Surrogate-model predictions

| Crystal | Space group | System | Theory | Energy barrier for diffusion (excluding formation) [eV] |
|---|---|---|---|---|
| SiC | F-43m | interstitial Co atom with charge +2, 3C | surrogate r2SCAN | 2.49 |